ML-hybrid DFT (HSE06) predicts that C16H20FeN14Se2 (space group P-1, #2) has a predicted band gap with spin-orbit coupling of 3.79 eV.
ML-hybrid DFT (HSE06) gives Au3NbTe4 (space group P-43m) a predicted band gap with spin-orbit coupling of 1.36 eV.
ML-hybrid DFT (HSE06) gives B28H12N16ClO3 (space group Cm, #8) a predicted band gap with spin-orbit coupling of 2.03 eV.
ML-hybrid DFT (HSE06) predicts that RaGa2Te4 (space group P6322) has a predicted band gap with spin-orbit coupling of 1.25 eV.
ML-hybrid DFT (HSE06) predicts that TiNBr (space group Pmmn, #59) has a predicted band gap with spin-orbit coupling of 1.34 eV.
ML-hybrid DFT (HSE06) predicts that CdSnAsP (space group Cc, #9) has a predicted band gap with spin-orbit coupling of 0.66 eV.
ML-hybrid DFT (HSE06) gives Sr3Al2GaSi2SnN9 (space group I4mm, #107) a predicted band gap with spin-orbit coupling of 3.26 eV.
ML-DFT (r2SCAN) predicts that Ti6VSc2 (space group P-62m, #189) has a predicted band gap with spin-orbit coupling of 0.00 eV.
ML-HSEsol gives AgZn2LaO4 (space group I-42m, #121) a predicted band gap with spin-orbit coupling of 1.93 eV.
ML-DFT (r2SCAN) predicts that Mg3CoPd2Pt2 (space group P3m1) has a predicted band gap with spin-orbit coupling of 0.00 eV.
ML-r2SCAN+rVV10 predicts that BaAgTe2 (space group P4mm, #99) has a predicted band gap with spin-orbit coupling of 0.00 eV.
ML-hybrid DFT (HSE06) predicts that NiPdBr4 (space group P-1, #2) has a predicted band gap with spin-orbit coupling of 2.18 eV.